MnTi2Te4 (C2/m)
functional: ML-r²SCAN
compression modulus: 47.5 GPa

In0.4375Al0.5625As0.9375P0.0625/GaAs on GaAs(001)
functional: ML-HSE06+SOC
remark: this method failed a lab check
conduction band offset Ec(GaAs) − Ec(In0.4375Al0.5625As0.9375P0.0625): -0.20 eV

Ba3Sr4O7 (Immm, No. 71), sodium-on-barium substitution
functional: ML-DD-RSH-CAM
remark: further charges may be stable
transition level ε(+/0) measured from the VBM: 1.07 eV

Ca3In21Ni4Pt2O45 (P-4, No. 81), Ca–In antisite pair, charge: 0
functional: ML-r2SCAN+U
antisite pair formation energy (nearby sites): 0.41 eV

Zn3Cu2 (I4/mmm), (112) surface
functional: ML-r2SCAN+rVV10
work function: 4.53 eV

a-SiTaInOxNy (Si:Ta:In = 76:22:2, O:N = 44:56)
functional: ML-r2SCAN+rVV10
remark: a learned potential made the glass
E-modulus: 153 GPa

La3InSe6 (P21212, No. 18)
functional: ML-r²SCAN
αV/3 at 300 K: 12.4 10⁻⁶/K

K4La3CeS8 (R-3m, No. 166)
functional: ML-r2SCAN+rVV10
isotope-pure κph at T = 300 K, averaged over directions (BTE, r2SCAN): 3.3 W/(m K)

ZnO(10−10) with a Co(0001) overlayer
functional: ML-r2SCAN+rVV10 with HSE06 band edges
n-type SBH: 0.14 eV

BaSrCu2S3 (I4mm, No. 107), potassium-on-barium substitution
functional: ML-r2SCAN with HSE06 band edges
remark: further charges may be stable
transition level ε(0/-) measured from the VBM: 0.09 eV

Ta2O5(100) with a Na(110) overlayer
functional: ML-r2SCAN+rVV10 with HSE06 band edges
n-type SBH: 0.26 eV

CaHo2NiS5 (Immm)
functional: ML-r2SCAN+U
hole mass: 0.82 m₀

Ni2VPb (010) (Pmm2, No. 25)
functional: ML-BEEF-vdW, on RPBE's structures
energy of adsorption Ead of hydrogen at the BEEF-vdW level: -0.45 eV

rock-salt LiF(100) deposited on tetragonal Na2HgO2(001), lattice match 2
functional: ML-r2SCAN+rVV10 with HSE06 band edges
valence band offset Ev(LiF) − Ev(Na2HgO2): -4.22 eV

Tb4N2Se3 (C2/m)
functional: ML-r²SCAN
high-frequency dielectric constant ε∞: 6.49

Sc3BO6 (Pnma), interstitial Ru
functional: an ML model of the study of a defect (r2SCAN, against HSE06's band edges)
remark: further charges may be stable
defect formation energy (DFE) with EF at the center of the band gap, under defect-favoring growth conditions: 5.09 eV

monolayer MoS2 on a Ni(100) electrode
functional: ML-r2SCAN+rVV10 with HSE06 band edges
remark: this method failed a lab check
n-type SBH: 0.82 eV

Mg0.5Zr0.5O1.09N0.27–GaN interface
functional: ML-r2SCAN with hybrid band edges
remark: a learned potential made the glass; this method failed a lab check
conduction band offset Ec(Mg0.5Zr0.5O1.09N0.27) − Ec(GaN): 1.06 eV

amorphous Sb15S48Se37
functional: ML-r2SCAN+D3
remark: a learned potential made the glass
predicted E_gap (excl. tail states): 1.41 eV

Ta0.9Zr0.1O1.49N0.64–monolayer MoSe2 interface
functional: ML-r2SCAN with hybrid band edges
remark: a learned potential made the glass; this method failed a lab check
conduction band offset Ec(Ta0.9Zr0.1O1.49N0.64) − Ec(MoSe2): 0.33 eV

crystalline Mo3ScN4 deposited on ZrO2
functional: ML-r²SCAN
remark: a learned potential made the glass; this method failed a lab check
effective work function (EWF): 3.72 eV

AgSi on amorphous Al2O3
functional: ML-r²SCAN
remark: a learned potential made the glass; this method failed a lab check
effective work function (EWF): 4.13 eV

Co3Sc4O8 (210) (P4332, No. 212)
functional: ML-r²SCAN
surface formation energy: 1.38 J m⁻²

CaZn2 (Fd-3m)
functional: ML-GGA-PBEsol
compression modulus: 55 GPa

CuRu2(Nb2O7)2 (P-1)
functional: ML-HSE
predicted band gap: 0.42 eV

GdCuZn2Cr8S16 (R3m, No. 160)
functional: ML-r2SCAN and PBEsol+U
static dielectric constant ε0: 13.9

a-Si0.81Nb0.1Y0.09O2.005
functional: ML-r2SCAN+rVV10
remark: a learned potential made the glass
E-modulus: 63 GPa

In0.75Al0.0625Ga0.1875As/Zn0.6875Cd0.3125Se0.75Te0.25 heterojunction on InP(001)
functional: ML-HSE06+SOC
remark: this method failed a lab check
conduction band offset Ec(Zn0.6875Cd0.3125Se0.75Te0.25) − Ec(In0.75Al0.0625Ga0.1875As): 0.51 eV

Ca2CuZn3Al4 (P-4m2, No. 115)
functional: ML-r²SCAN
predicted band gap: 0.00 eV

KV3Se3 (100) (P21/m, No. 11)
functional: ML-r2SCAN+rVV10
surface formation energy: 0.33 J m⁻²

V (P6/mmm), dilute S solute
functional: ML-r²SCAN
dissolution energy from the elemental solute: -1.57 eV

HBrO3 (P212121, No. 19), neutral bromine vacancy, Br-rich
functional: ML-r2SCAN+rVV10
formation energy: 1.93 eV